Surrogate-model predictions

[estimated r2SCAN+rVV10] Pnma FeB(210) on Fm-3m ThN(100): ideal work of separation = 2.45 J/m^2
[estimated r2SCAN+rVV10] cubic HfMo2(100) with a hexagonal Pt2Si3(10-10) overlayer: ideal work of separation = 4.58 J/m^2
[estimated r2SCAN+rVV10] Cmcm ScGe2(021) on Fm-3m AgBr(110) (remark: this method failed a lab check: work of separation): ideal work of separation = 1.04 J/m^2
[estimated r2SCAN+rVV10] tetragonal SrGa4(103) with a tetragonal Mo2B(101) overlayer: ideal work of separation = 3.01 J/m^2
[estimated r2SCAN+rVV10] GaSe(0001) [P-6m2] with a tetragonal Ca4Sb2O(001) overlayer: ideal work of separation = 0.31 J/m^2
[estimated r2SCAN+rVV10] hexagonal PbI2(0001) [4H polytype] with a cubic V3Sn(111) overlayer (remark: this method failed a lab check: work of separation): ideal work of separation = 0.87 J/m^2
[estimated r2SCAN+rVV10] P63/mmc Lu(0001) on I4/mmm Pt2Si(101): ideal work of separation = 3.93 J/m^2
[estimated r2SCAN+rVV10] hexagonal Ti2GaN(0001) with a tetragonal Zr2Ni(211) overlayer: ideal work of separation = 4.09 J/m^2
[estimated r2SCAN+rVV10] monoclinic SrAl4O7(100) with a hexagonal Ti2InN(0001) overlayer (remark: this method failed a lab check: work of separation): ideal work of separation = 1.99 J/m^2
[estimated r2SCAN+rVV10] tetragonal Ba3In2O6(001) with a cubic Y2C3(100) overlayer (remark: this method failed a lab check: work of separation): ideal work of separation = 1.27 J/m^2
[estimated r2SCAN+rVV10] tetragonal SrS2(001) with a tetragonal NbIr(110) overlayer (remark: this method failed a lab check: work of separation): ideal work of separation = 3.02 J/m^2
[estimated r2SCAN+rVV10] film of Sb(0001) on PtSi(111) (remark: this method has passed no lab check, and failed one on pairs that react): ideal work of separation = 1.05 J/m^2
[estimated r2SCAN+rVV10] cubic Xe(111) with a cubic TaC(100) overlayer (remark: this method failed a lab check: work of separation): ideal work of separation = 0.32 J/m^2
[estimated r2SCAN+rVV10] cubic Rb2SnCl6(100) with an orthorhombic BaPd(010) overlayer (remark: this method failed a lab check: work of separation): ideal work of separation = 1.03 J/m^2
[estimated r2SCAN+rVV10] cubic ScPtSb(110) with a rhombohedral CsICl2(10-11) overlayer: ideal work of separation = 1.72 J/m^2
[estimated r2SCAN+rVV10] film of Na(110) on Pt-terminated PtCoO2(0001) (remark: this method has passed no lab check, and failed one on pairs that react): ideal work of separation = 2.32 J/m^2